crystal; method; remark; per-atom formation energy [eV atom⁻¹]
a-Hf22.2Ta6.8Si3.2O67.8; ML-r2SCAN+rVV10; a learned potential made the glass; -3.5
a-(Ti0.71Te0.29)O2; ML-r2SCAN+rVV10; a learned potential made the glass; -2.6
a-Al39.6Si2.5O44.5N13.3; ML-r2SCAN+rVV10; a learned potential made the glass; -2.7
amorphous Hf89Al11 oxynitride with 13% N; ML-r2SCAN+rVV10; a learned potential made the glass; -3.4
amorphous Si73Fe27 oxynitride with 55% N; ML-r2SCAN+rVV10; a learned potential made the glass; -1.7
a-Y18.6Nb15.3O66.1; ML-r2SCAN+rVV10; a learned potential made the glass; -3.4
amorphous silver-sulfur (16 at.% Ag and 84 at.% S); ML-r2SCAN+rVV10; a learned potential made the glass; 0.1
a-Si33.2B2.5O52.7N11.6; ML-r2SCAN+rVV10; a learned potential made the glass; -2.5
a-Si22.1Mg10La9.6O37.3N21; ML-r2SCAN+rVV10; a learned potential made the glass; -2.5
amorphous silver-germanium-tellurium (50 at.% Ag, 11 at.% Ge and 39 at.% Te); ML-r2SCAN+rVV10; a learned potential made the glass; 0.0
amorphous gallium-phosphorus alloy (68 at.% Ga and 32 at.% P); ML-r2SCAN+rVV10; a learned potential made the glass; -0.1
a-Si0.927N0.073:H (4 at.% H, density 2.344 g/cm³); ML-r2SCAN+rVV10; a learned potential made the glass; 0.2
amorphous Mo65Ta18Co17; ML-r2SCAN; a learned potential made the glass; 0.2
amorphous As15Se57Te28; ML-r2SCAN+rVV10; a learned potential made the glass; 0.1
amorphous iron-zirconium alloy (81 at.% Fe and 19 at.% Zr); ML-r2SCAN; a learned potential made the glass; 0.1
amorphous germanium-tellurium-selenium-sulfur (26 at.% Ge, 9 at.% Te, 17 at.% Se and 48 at.% S); ML-r2SCAN+rVV10; a learned potential made the glass; -0.2